Estimates from a network trained on simulations for real and hypothetical materials (not calculations):

formula & space group & case & functional & ΔE for site exchange of a nearby atom pair [eV] \\
\hline
cubic CoPt & #221 & Pt_Co + Co_Pt antisite pair, charge: 0 & ML-r²SCAN & 0.77 \\
tetragonal Ag5SiY2 & #140 & Y_Si + Si_Y antisite pair, charge: 0 & ML-r²SCAN & 2.61 \\
Ca4Ag2N & I41/amd & Ca and N on each other's sites, charge: 0 & ML-r²SCAN & 5.18 \\
cubic Laves phase ZrNi2 & - & Ni_Zr + Zr_Ni antisite pair, charge: 0 & ML-r²SCAN & 1.23 \\
orthorhombic Ta6Si2Ag5W2Au3 & #25 & Ag_Au + Au_Ag antisite pair, charge: 0 & ML-r²SCAN & -0.18 \\
orthorhombic TaFeAl & #63 & Ta_Fe + Fe_Ta antisite pair, charge: 0 & ML-r²SCAN & 1.22 \\
tetragonal pentatantalum trisilicide & #140 & Si_Ta + Ta_Si antisite pair, charge: 0 & ML-r²SCAN & 4.12 \\
MnGe & Pnma & Mn and Ge on each other's sites, charge: 0 & ML-r²SCAN & 2.40 \\
monoclinic Nd2OSe2 & #14 & O_Se + Se_O antisite pair, charge: 0 & ML-r²SCAN & 2.73 \\
monoclinic Mg5Ge2N6 & #12 & Mg_Ge + Ge_Mg antisite pair, charge: 0 & ML-r²SCAN & 2.01 \\
trigonal ScZn3Si2Ni4Ir & #164 & Ir_Ni + Ni_Ir antisite pair, charge: 0 & ML-r²SCAN & -0.13 \\
SrPtIn2 & Cmcm & In and Pt on each other's sites, charge: 0 & ML-r²SCAN & 1.54 \\